Estimates, from a fitted model

# ML-estimated volume per atom [Å³]; ML-estimated Debye temperature [kelvins]; ML-estimated polycrystalline shear modulus [GPa]
CuNa₇C₇ONCl₂, 17.29 301 13.4
KNa₂V₃O₉, 14.70 354 18.8
NaLiGe2O5, 12.27 446 36.3
CaGeP₂, 22.4 318 24.3
orthorhombic Co₅Ga₃ (Cmmm, No. 65), 11.94 410 68
KSiAs3H2O11, 12.24 425 33.7
Li₄Te₈H₄Se₂O₂₉, 12.51 303 25.0
Mn₄In₂H₂₂SeS₂₀, 16.50 246 9.3
Er2Hf2O7, 12.87 458 97
MoH8N2O4, 9.41 329 10.4
Sb₂Mo₆O₂₁, 14.04 310 25.3
rhombohedral KDySe₂ (R3̄m, No. 166), 28.7 236 24.9
Tl4Ni7As6O24, 13.27 343 37.1
Ca3InP3, 24.2 349 32.7
Nd₂₁Rh₈Sn₇C₁₂, 21.6 255 40.6
Li₃P₂H₇O₁₀, 9.35 464 19.5
BaPdSO6, 14.36 311 28.9
NaLiW2SO10, 12.67 322 26.8
Ba2NdPO6, 14.83 395 56
Rb₅AgV₆Se₂₇, 27.9 153 8.5
Cu4V4Si4Pb4BrO28, 13.51 343 33.4
Tb₃Pd₇Ge₄, 17.45 244 37.2
Li₂Pb₀.₉₅Ca₀.₀₅O₃, 10.79 384 46.7
tetragonal SmSiFe (P4/nmm, No. 129), 18.74 328 49.0
cubic VC₀.₇₄N₀.₂₆ (Fm3̄m, No. 225), 9.10 878 193
Mn6.8V2Zn0.2O12, 11.97 447 41.8
Na₄Ca₂Si₃O₁₀, 13.10 529 39.8
NbRu4Eu12, 31.7 141 14.5
monoclinic Ti₁₄NiH₂₄P₄N₂O₁₅ (C2/c, No. 15), 9.18 519 45.5
AlMoClO4 (P4/nmm), 15.86 367 27.8
SrMg₂Mn, 26.6 262 18.8
K₂RuP₀.₂N₀.₈Cl₅O, 24.4 172 6.8